Surrogate-model predictions

crystalline InGaZnO4, with Ga and Zn ordered in rows, substitutional Sc on the In site and the Hf_In substitutional defect on neighbouring sites
functional: surrogate HSE06
binding energy for all-neutral constituents: 0.14 eV